Estimates, from a fitted model

Columns: ML-estimated Debye temperature [K]; ML-estimated volume per atom [Å³]; ML-estimated bulk modulus [GPa]; ML-estimated highest optical mode frequency [wavenumbers]; ML-estimated thermal conductivity [W/(m K)]
WAs1.75Sb0.25 [C2/m, #12] is 357 17.50 167 302 7.4
Ga7Y3Rh2 is 340 18.31 101 256 16.4
Fe2CoS4 is 371 15.84 79 378 4.07
Li3NiH6 is 575 7.92 33.5 1737 13.5
Tl3RhO3 [P21/c, #14] is 156 19.15 31.8 598 1.25
LaRh4Si4 is 417 15.86 170 433 15.8
Co1.25Ge0.9Si0.1 is 411 12.61 168 377 7.8
Gd3Bi4Pt3 is 179 24.6 96 162 2.42
SmGa2Pt is 271 19.22 105 226 15.8
Ba2PrPO6 is 388 14.98 119 935 1.80
Zr0.8Hf0.2As1.58Se0.39 is 342 19.36 116 263 3.98
Dy3.73CoMg1.27 is 208 26.0 51 221 0.94
SrZn2Bi2 is 177 28.7 44.5 162 1.86
Ti3Ni is 376 15.33 125 303 8.5
YCu0.4GePt3.6 [P6/mmm, #191] is 257 17.05 180 267 11.8
CaMn2P2O8 is 495 12.21 84 1153 1.95
Ru0.46Mo0.54 is 418 14.57 287 237 29.4
YRuAsO is 360 16.21 132 506 6.7
Tl2GeS3 is 145 26.8 20.7 398 0.56
TiB1.9109Co0.0591 is 1146 8.63 244 887 77
Ca2Mn3As2O2 is 299 16.40 67 448 2.89
Co3SrN is 337 13.54 123 517 7.9
Nd3Mg4Pd3 is 208 23.0 60 236 11.3
La3Cd2Si6 is 328 22.2 76 364 12.2